Task: estimate the ML-HSE06 result for the (01-12) surface of NiPdF6 (R-3) (from the bulk band edges).
Answer: E_vac − E_VBM 10.51 eV

Task: estimate the ML-r2SCAN result for a (130)-oriented Zn₂IF₃ surface (Cmcm) (from the bulk band edges).
Answer: E_vac − E_VBM 6.73 eV

Task: estimate the ML-r²SCAN+rVV10 result for a (101̄2)-oriented CaPdCl₆ surface (P3̄1c) (from the bulk band edges).
Answer: E_vac − E_VBM 8.09 eV

Task: estimate the ML-r²SCAN+rVV10 result for a (510)-oriented InSbSe₃ surface (Cmc2₁) (from the bulk band edges).
Answer: E_vac − E_VBM 5.35 eV

Task: estimate the ML-r²SCAN+U result for a (510)-oriented Li₄BiCoO₆ surface (C2) (from the bulk band edges).
Answer: E_vac − E_VBM 6.33 eV

Task: estimate the ML-HSE06 result for a (110)-oriented TiSi₂Se₆ surface (C2/c) (from the bulk band edges).
Answer: E_vac − E_VBM 6.02 eV

Task: estimate the ML-r²SCAN+rVV10 result for the (11-3) surface of K4MgSn2HgTe8 (C2/m) (from the bulk band edges).
Answer: E_vac − E_VBM 4.97 eV

Task: estimate the ML-r²SCAN+rVV10 result for a (102̄)-oriented Y₃ScS₆ surface (P2₁/m) (from the bulk band edges).
Answer: E_vac − E_VBM 6.28 eV